formula, space group, functional, electron-phonon resistivity at 300 K [μΩ·cm]
AlGeMo2, Amm2, ML-r2SCAN meta-GGA, 36.5